Estimates for ideal, clean interfaces

NdSb(100) [Fm-3m]/BeF<sub>2</sub>(10-11) [P3<sub>1</sub>21] junction by ML-r2SCAN+rVV10 (remark: this method failed a lab check: work of separation) → work of separation per unit area 0.67 J/m²
ScSe(100) [Fm-3m]/K<sub>2</sub>SO<sub>4</sub>(001) [Pnma] junction by ML-r2SCAN+rVV10 (remark: this method failed a lab check: work of separation) → work of separation per unit area 0.33 J/m²
Pm-3m CsPbBr3(110) on F-43m LiZnN(100) by ML-r2SCAN+rVV10 → work of separation per unit area 0.45 J/m²
NbRuSb(100) [F-43m]/InGaSb<sub>2</sub>(112) [P-4m2] [zincblende (110)] junction by ML-r2SCAN+rVV10 → work of separation per unit area 1.45 J/m²
Pnma Cd2GeAs4(100) on Pmn21 AgCu2PS4(010) by ML-r2SCAN+rVV10 → work of separation per unit area 0.6 J/m²
LaAlO<sub>3</sub>(11-20) [R-3c]/CaPtO<sub>3</sub>(110) [Cmcm] junction by ML-r2SCAN+rVV10 → work of separation per unit area 3.78 J/m²
Zr<sub>2</sub>Si(211) [I4/mcm]/LaOF(101) [P4/nmm] junction by ML-r2SCAN+rVV10 (remark: this method failed a lab check: work of separation) → work of separation per unit area 1.42 J/m²
ZnGa<sub>2</sub>Se<sub>4</sub>(100) [I-4]/AgScO<sub>2</sub>(0001) [R-3m] junction by ML-r2SCAN+rVV10 → work of separation per unit area 0.59 J/m²
Pd<sub>3</sub>Sn(110) [Pm-3m]/YMg(110) [Pm-3m] junction by ML-r2SCAN+rVV10 → work of separation per unit area 3.84 J/m²
ZrRu(110) [Pm-3m]/LaScO<sub>3</sub>(100) [Pnma] junction by ML-r2SCAN+rVV10 (remark: this method failed a lab check: work of separation) → work of separation per unit area 2.2 J/m²
CoF<sub>2</sub>(110) [P4<sub>2</sub>/mnm]/TmNiSb(100) [F-43m] junction by ML-r2SCAN+rVV10 → work of separation per unit area 1.41 J/m²
La(0001) [P6<sub>3</sub>/mmc]/ZrO<sub>2</sub>(101) [P4<sub>2</sub>/nmc] junction by ML-r2SCAN+rVV10 (remark: this method failed a lab check: work of separation) → work of separation per unit area 1.75 J/m²
PtS(101) [P4<sub>2</sub>/mmc]/LiCl(100) [Fm-3m] junction by ML-r2SCAN+rVV10 → work of separation per unit area 0.6 J/m²
P21/m Nb2Se3(10-1) on F-43m TiPtGe(110) by ML-r2SCAN+rVV10 (remark: this method failed a lab check: work of separation) → work of separation per unit area 1.35 J/m²
PtCoO<sub>2</sub>(0001) [R-3m]/TaIr<sub>3</sub>(110) [Pm-3m] junction by ML-r2SCAN+rVV10 → work of separation per unit area 5.96 J/m²
ScB<sub>12</sub>(111) [Fm-3m]/Be(0001) [P6<sub>3</sub>/mmc] junction by ML-r2SCAN+rVV10 → work of separation per unit area 4.39 J/m²
NbO(100) [Pm-3m]/Ba<sub>2</sub>In<sub>2</sub>O<sub>5</sub>(100) [Ima2] junction by ML-r2SCAN+rVV10 (remark: this method failed a lab check: work of separation) → work of separation per unit area 2.95 J/m²
NbIr(101) [P4/mmm]/CuSbS<sub>2</sub>(100) [Pnma] junction by ML-r2SCAN+rVV10 (remark: this method failed a lab check: work of separation) → work of separation per unit area 2.58 J/m²
NdZn(100) [Pm-3m]/LaCu<sub>2</sub>(0001) [P6/mmm] junction by ML-r2SCAN+rVV10 → work of separation per unit area 2.66 J/m²
RuO<sub>2</sub>(100) [P4<sub>2</sub>/mnm]/Ti<sub>3</sub>InN(100) [Pm-3m] junction by ML-r2SCAN+rVV10 → work of separation per unit area 5.22 J/m²
Mo<sub>3</sub>Te<sub>4</sub>(10-11) [R-3]/Ti<sub>5</sub>Si<sub>3</sub>(10-10) [P6<sub>3</sub>/mcm] junction by ML-r2SCAN+rVV10 → work of separation per unit area 2.16 J/m²
NiSb(10-11) [P6<sub>3</sub>/mmc]/PbTe(110) [Fm-3m] junction by ML-r2SCAN+rVV10 (remark: this method failed a lab check: work of separation) → work of separation per unit area 1.18 J/m²
Pd(111) [Fm-3m]/CaCd<sub>2</sub>P<sub>2</sub>(0001) [P-3m1] junction by ML-r2SCAN+rVV10 (remark: this method failed a lab check: work of separation) → work of separation per unit area 2.19 J/m²
Sc<sub>3</sub>InN(100) [Pm-3m]/Ta<sub>3</sub>B<sub>2</sub>(110) [P4/mbm] junction by ML-r2SCAN+rVV10 → work of separation per unit area 3.75 J/m²
CaS(100) [Fm-3m]/CuBr(110) [F-43m] junction by ML-r2SCAN+rVV10 → work of separation per unit area 0.39 J/m²
Fm-3m Au(100) on I4/m Ba2CaWO6(110) by ML-r2SCAN+rVV10 (remark: this method failed a lab check: work of separation) → work of separation per unit area 1.03 J/m²
In(101) [I4/mmm]/ZrC(100) [Fm-3m] junction by ML-r2SCAN+rVV10 → work of separation per unit area 1.52 J/m²
LaCuO<sub>3</sub>(11-20) [R-3c]/TmIn<sub>3</sub>(110) [Pm-3m] junction by ML-r2SCAN+rVV10 → work of separation per unit area 3.65 J/m²
ZrGe(001) [Pnma]/Cs<sub>2</sub>Se<sub>3</sub>(110) [Cmc2<sub>1</sub>] junction by ML-r2SCAN+rVV10 (remark: this method failed a lab check: work of separation) → work of separation per unit area 1.21 J/m²
Au(110) [Fm-3m]/RbHgF<sub>3</sub>(110) [Pm-3m] junction by ML-r2SCAN+rVV10 (remark: this method failed a lab check: work of separation) → work of separation per unit area 0.99 J/m²
Zr<sub>3</sub>GeO<sub>8</sub>(001) [I-42m]/NiTiO<sub>3</sub>(10-11) [R-3] junction by ML-r2SCAN+rVV10 → work of separation per unit area 1.48 J/m²
Li(111) [Im-3m]/B(10-11) [R-3m] junction by ML-r2SCAN+rVV10 (remark: this method failed a lab check: work of separation) → work of separation per unit area 3.51 J/m²